Estimates, from a fitted model

Columns: ML-estimated total thermal conductivity [W/(m K)]; ML-estimated Young's modulus [GPa]; ML-estimated energy of formation [eV/atom]; ML-estimated bulk modulus [gigapascals]; ML-estimated characteristic Debye temperature [K]
Cu8RuS7.25Se0.75: 1.3 71 -0.29 83 275
Sb2PSe2: 1.2 36 -0.14 31.8 178
Mg<sub>5</sub>Mn<sub>3</sub>O<sub>12</sub>: 5.2 200 -2.47 145 651
Mn<sub>2</sub>SmKSb<sub>4</sub>S<sub>10</sub>: 0.9 46 -0.84 38.0 230
NiGe3P4: 9 130 -0.22 92 436
Gd<sub>1.46</sub>Sc<sub>0.54</sub>Si<sub>2</sub>O<sub>7</sub>: 2.8 160 -3.55 150 510
HgV<sub>3</sub>KO<sub>9</sub>: 1.3 52 -2.11 46.1 280
Cl<sub>3</sub>I<sub>6</sub>Rb<sub>3</sub>Sb<sub>2</sub>: 0.30 17 -1.11 13.7 127
Ge<sub>3</sub>NiN<sub>4</sub>: 20 240 -0.16 170 591
Cs3Pd2F11: 1.0 20 -2.20 16.9 161
Cs<sub>2</sub>SrSe<sub>2</sub>O<sub>8</sub> [R-3m]: 1.1 42 -1.80 32.2 239
BCoSn: 27 200 -0.13 163 430
HgGeS<sub>3</sub>: 1.1 39 -0.39 27.0 191
Te<sub>2.25</sub>Rb<sub>0.75</sub>Br<sub>8</sub>: 0.41 15 -0.62 10.8 117
Ga<sub>5</sub>Lu<sub>3</sub>O<sub>12</sub>: 7.4 230 -2.91 183 505
ErOSbSe<sub>2</sub>: 1.5 73 -1.73 63 208
Ca<sub>0.2</sub>Sr<sub>0.8</sub>SnO<sub>3</sub>: 2.9 220 -2.61 167 521
Zr<sub>0.98</sub>Ti<sub>0.02</sub>S<sub>3</sub>: 4.8 65 -1.60 45.8 300
InAuO<sub>3</sub>: 7.2 140 -0.97 142 321
PtPdTm: 17 170 -1.02 159 244
B3Gd5O12: 4.0 150 -3.50 142 430
SnBe<sub>3</sub>Se<sub>4</sub>: 3.0 69 -0.70 48.9 281
Bi<sub>2</sub>In<sub>2</sub>LiNaSe<sub>7</sub>: 0.53 42 -0.68 36.1 184
Li<sub>0.005</sub>Mn<sub>0.485</sub>Fe<sub>0.02</sub>Co<sub>0.485</sub>CO<sub>3</sub> [R-3c]: 4.4 120 -1.65 113 507